Properties predicted by machine learning (not calculations)

When triclinic YV3Se6 (P-1, No. 2) (at 300 K) is calculated with ML-r²SCAN, the isochoric heat capacity per unit volume is 1.74 MJ/(m³ K). When a (010)-oriented orthorhombic BiGaN2 surface (Pmc21, No. 26) is calculated with ML-r²SCAN, the azimuthally averaged tensile surface stress is 0.61 N/m. When melt-quenched amorphous Si0.56Zr0.44O2 is calculated with ML-r2SCAN with HSE06's shift (remark: a learned potential made the glass; this method failed a lab check), the index of refraction at 633 nm is 1.762. When tetragonal CaCr4B4 (P42/n, No. 86) is calculated with ML-r²SCAN, the universal elastic anisotropy index is 0.249. We ran ML-r²SCAN on monoclinic K6Sn3TeW2O18 (Cm, No. 8) and found that its single-crystal elastic constant C11 is 221 GPa. We ran ML-r2SCAN+U on Sr2CoSbO6 (P21/c) (at 300 K) and found that its polycrystalline lattice thermal conductivity (100 nm grain size) is 2.29 W m⁻¹ K⁻¹. We ran ML-r²SCAN on tetragonal Ni3MnS4 (I-42m, No. 121) and found that its net spin moment is 0.187 μB/atom. When ThLaNi2 (P4/mmm) is calculated with ML-r²SCAN, the optical absorption per unit volume of a small spherical particle in water between 400 and 700 nm is 14.5 μm²/μm³.